Estimated by a model fitted to DFT

* Cr(110)/Sr2SnS4(010) interface: estimated r²SCAN+rVV10 (remark: this method failed a lab check: work of separation) work of separation 1.8 J/m²
* NbSi2(10-10)/Pt3Si(10-1) interface: estimated r²SCAN+rVV10 work of separation 3.92 J/m²
* Pbca PdSe2(001) on P4/nmm PrOI(001): estimated r²SCAN+rVV10 work of separation 0.32 J/m²
* F-43m GaSb(100) on F-43m InP(100): estimated r²SCAN+rVV10 work of separation 2.53 J/m²
* RuO2(110)/fcc Co(111) interface: estimated r²SCAN+rVV10 work of separation 2.52 J/m²
* Mg(0001) on SrO(001) (rock salt structure): estimated r²SCAN+rVV10 (remark: this method failed a lab check: a work of adhesion's change between two substrates) work of separation 0.6 J/m²
* Cu(111)/TaB(111) interface: estimated r²SCAN+rVV10 work of separation 3.73 J/m²
* CoGa3(111)/BaSe3(100) interface: estimated r²SCAN+rVV10 (remark: this method failed a lab check: work of separation) work of separation 1.32 J/m²